ML estimates (not simulated directly):

1. Tb2TeS2 in P-3m1, #164, neutral sulfur vacancy (VS), S-rich: ML-r2SCAN defect formation energy 4.5 eV
2. AlRuO4 (aluminum ruthenium oxide) in P21/c, #14, neutral oxygen vacancy (VO), O-rich: ML-r2SCAN defect formation energy 2.8 eV
3. Sc3Al2C (scandium aluminum carbide) in P4132, #213, neutral scandium vacancy (VSc), Sc-rich: ML-r2SCAN defect formation energy 3.3 eV
4. Ba2NiGe2 in P-1, neutral Ba vacancy, Ba-rich: ML-r2SCAN defect formation energy 2.1 eV
5. GaMoO3 in C2/c, neutral Ga vacancy, Ga-rich: ML-r²SCAN+U defect formation energy 4.6 eV
6. CuSbGeSe4 in I-4, #82, neutral selenium vacancy (VSe), Se-rich: ML-B3LYP defect formation energy 1.3 eV
7. Nb4Os4AlSb3 (niobium osmium aluminum antimonide) in P-43m, #215, neutral niobium vacancy (VNb), Nb-rich: ML-r2SCAN defect formation energy 3.3 eV
8. CeThO4 (cerium thorium oxide) in I41/amd, #141, neutral oxygen vacancy (VO), O-rich: ML-r2SCAN defect formation energy 4.4 eV
9. Hf2Zn2In7P3Ir3 in Immm, #71, neutral indium vacancy (VIn), In-rich: ML-r2SCAN defect formation energy 0.7 eV
10. Cu2MnS3 (copper manganese sulfide) in Fdd2, #43, neutral sulfur vacancy (VS), S-rich: ML-r²SCAN+rVV10 defect formation energy 2.0 eV
11. Ag3AsS4 in Pmn21, #31, neutral silver vacancy (VAg), Ag-rich: ML-r²SCAN+rVV10 defect formation energy 0.8 eV
12. CaRu3 in R-3m, neutral Ru vacancy, Ru-rich: ML-r2SCAN defect formation energy 1.0 eV
13. CuMo6Si8 (copper molybdenum silicide) in R-3, #148, neutral silicon vacancy (VSi), Si-rich: ML-r²SCAN+rVV10 defect formation energy 1.9 eV
14. Sr2Fe2S2Te3 in C2/m, #12, neutral iron vacancy (VFe), Fe-rich: ML-r2SCAN defect formation energy 1.3 eV
15. SrAcCuO4 (strontium actinium copper oxide) in I4mm, #107, neutral oxygen vacancy (VO), O-rich: ML-r2SCAN defect formation energy 1.5 eV
16. Re3Fe13 in Amm2, neutral Re vacancy, Re-rich: ML-r2SCAN defect formation energy 1.9 eV
17. Hf4ZrC6 (hafnium zirconium carbide) in Cmcm, #63, neutral carbon vacancy (VC), C-rich: ML-r2SCAN defect formation energy 0.4 eV
18. ZnMoO4 (zinc molybdenum oxide) in P-1, #2, neutral zinc vacancy (VZn), Zn-rich: ML-r2SCAN defect formation energy 6.7 eV
19. CrNb12O10 (chromium niobium oxide) in I4mm, #107, neutral oxygen vacancy (VO), O-rich: ML-r2SCAN defect formation energy 4.5 eV
20. intermetallic ThMoZr4 in Cmmm, #65, neutral molybdenum vacancy (VMo), Mo-rich: ML-r2SCAN defect formation energy 1.8 eV
21. MgNi2(BO3)2 in Pnnm, #58, neutral oxygen vacancy (VO), O-rich: ML-r²SCAN+U defect formation energy 6.4 eV
22. stannite Cu2FeSnTe4, neutral copper vacancy (VCu), Cu-rich: ML-r2SCAN defect formation energy 0.3 eV
23. intermetallic InAg5Ti4 in P4/mmm, #123, neutral silver vacancy (VAg), Ag-rich: ML-r2SCAN defect formation energy 1.0 eV
24. Cu2InAlTe4 (copper indium aluminum telluride) in I-4, #82, neutral aluminum vacancy (VAl), Al-rich: ML-r2SCAN defect formation energy 2.2 eV